These calculated values have been blurred a little, so none is exact

At the approximate HSE06 level, substitutional Zr on the Hf site neighboring substitutional C on the O site in polar orthorhombic hafnium(IV) oxide in Pca2_1 shows a binding energy (Fermi energy at the conduction band edge, > 0 is attractive) of -0.32 eV.